{"compound": "AlP/Al0.25Ga0.75As on GaAs(001)", "method": "ML-HSE06 + SOC", "remark": "this method failed a lab check", "valence band step from the second layer to the first layer [eV]": -0.78}
{"compound": "junction between Ge₀.₉₀₆₂₅Si₀.₀₉₃₇₅ and Ge₀.₁₅₆₂₅Si₀.₈₄₃₇₅ grown on Si(001)", "method": "ML-HSE06 + SOC", "remark": "this method failed a lab check", "valence band step from the second layer to the first layer [eV]": 0.79}
{"compound": "junction between ZnTe₀.₆₈₇₅Se₀.₃₁₂₅ and Ga₀.₁₈₇₅Al₀.₈₁₂₅As grown on GaAs(001)", "method": "ML-HSE06 + SOC", "remark": "this method failed a lab check", "valence band step from the second layer to the first layer [eV]": 0.48}
{"compound": "junction between GaSb₀.₁₂₅As₀.₈₇₅ and Sn₀.₁₂₅Si₀.₈₇₅ grown on Si(001)", "method": "ML-HSE06 + SOC", "remark": "this method failed a lab check", "valence band step from the second layer to the first layer [eV]": 0.21}
{"compound": "junction between AlP₀.₃₁₂₅As₀.₆₈₇₅ and In₀.₄₃₇₅Ga₀.₅₆₂₅As₀.₉₃₇₅P₀.₀₆₂₅ grown on GaAs(001)", "method": "ML-HSE06 + SOC", "remark": "this method failed a lab check", "valence band step from the second layer to the first layer [eV]": -0.81}
{"compound": "junction between In₀.₈₇₅Al₀.₁₂₅As₀.₁₈₇₅P₀.₈₁₂₅ and Ga₀.₀₆₂₅In₀.₉₃₇₅As grown on InAs₀.₀₆₂₅P₀.₉₃₇₅(110)", "method": "ML-HSE06 + SOC", "remark": "this method failed a lab check", "valence band step from the second layer to the first layer [eV]": -0.56}
{"compound": "junction between Ge and Sn₀.₀₃₁₂₅Ge₀.₉₆₈₇₅ grown on Si₀.₅Ge₀.₅(110)", "method": "ML-HSE06 + SOC", "remark": "this method failed a lab check", "valence band step from the second layer to the first layer [eV]": -0.08}
{"compound": "junction between GaP₀.₆₈₇₅As₀.₃₁₂₅ and GaP₀.₆₂₅As₀.₃₇₅ grown on GaAs(001)", "method": "ML-HSE06 + SOC", "remark": "this method failed a lab check", "valence band step from the second layer to the first layer [eV]": -0.01}
{"compound": "InSb/Hg0.125Mg0.875S0.5625Se0.4375 on InP(001)", "method": "ML-HSE06 + SOC", "remark": "this method failed a lab check", "valence band step from the second layer to the first layer [eV]": 2.54}
{"compound": "junction between Al₀.₈₁₂₅In₀.₁₈₇₅Sb and Al₀.₄₃₇₅In₀.₅₆₂₅Sb grown on InP(001)", "method": "ML-HSE06 + SOC", "remark": "this method failed a lab check", "valence band step from the second layer to the first layer [eV]": -0.26}
{"compound": "In0.5Al0.3125Ga0.1875P/Ge on Ge(110)", "method": "ML-HSE06 + SOC", "remark": "this method failed a lab check", "valence band step from the second layer to the first layer [eV]": -1.21}
{"compound": "junction between Ga₀.₈₇₅Al₀.₁₂₅Sb and In₀.₉₃₇₅Al₀.₀₆₂₅As₀.₈₁₂₅Sb₀.₁₈₇₅ grown on InAs(001)", "method": "ML-HSE06 + SOC", "remark": "this method failed a lab check", "valence band step from the second layer to the first layer [eV]": 0.37}